Within ML-r2SCAN+rVV10 with HSE06 band edges, Nb2AlC(0001) on a Hf2N2S(0001) substrate (remark: this method failed a lab check) is found to have an electron barrier of -0.13 eV.
Within ML-r2SCAN+rVV10 with HSE06 band edges, monolayer PdSe2 on NiSi2(111) (remark: this method failed a lab check) is found to have an electron barrier of 0.98 eV.
bismuth diselenide (10-1)/barium fluoride (111) was studied in ML-r2SCAN+rVV10 with HSE06 band edges, where its valence offset (film less substrate) equals 4.18 eV.
Within ML-HSE06, on the structure from r2SCAN, Bi3InS6 (P21/m) is found to have an electronic permittivity in HSE06 of 9.5.